## interface of BiScO3 with PbHfO3, strained to BiAl0.5Lu0.5O3 (001)
an ML model of a dielectric-dependent hybrid + SOC results
remark: this method failed a lab check
electron barrier from the first layer into the second: -0.35 eV

## Mn2Au2O5 (P-1)
ML-r2SCAN+U results
formation energy: -1.17 eV/atom

## Be2InSbSe5 (Cmc2_1)
ML-HSE06 results
estimated band gap: 1.60 eV

## Be (10-10) (P6_3/mmc) on an YBO3 (100) (Cmcm) substrate
ML-r2SCAN+rVV10 with HSE06 band edges results
remark: this method failed a lab check
electron barrier: 2.52 eV

## SrLaAgSe2S (Cmcm), N replacing S
ML-DD-RSH-CAM results
remark: further charges may be stable
transition level above valence band (0/-1): 0.63 eV

## Hf2ZrGaN(010) surface (Cmcm)
ML-r²SCAN results
surface energy: 2.20 J/m2

## MoRuNi2B2 (C2/m)
ML-PBEsol results
formation energy: -0.33 eV/atom

## LaNb6W5 (P3m1)
ML-r²SCAN results
plasma energy in r2SCAN: 4.21 eV

## GaMoTe2 (P1)
ML-r2SCAN+rVV10 results
estimated band gap: 0.00 eV

## amorphous Si0.66Mg0.22Al0.12Ox
ML-r²SCAN results
remark: a learned potential made the glass
static dielectric constant: 5.47

## PdCrNbO6(100) surface (P4_2nm)
ML-r2SCAN+U results
surface energy: 1.34 J/m2

## NiIrZnIn (F-43m)
ML-r²SCAN results
formation energy: -0.19 eV/atom

## interface of GaSb with AlSb0.25As0.75, strained to InP (001)
ML-HSE06 + SOC results
remark: this method failed a lab check
electron barrier from the first layer into the second: -0.22 eV

## A-type Sc2O3, missing Sc atom, in the growth limit that most favours this defect
ML-r2SCAN with HSE06 band edges results
remark: further charges may be stable
formation energy with Fermi level in mid gap: 0.51 eV

## amorphous Si91Y9 oxide
ML-r2SCAN+rVV10 results
remark: a learned potential made the glass
density: 2.48 g/cm³

## amorphous Te0.68As0.23S0.09
ML-r2SCAN+D3 results
remark: a learned potential made the glass
estimated gap without tail states: 0.98 eV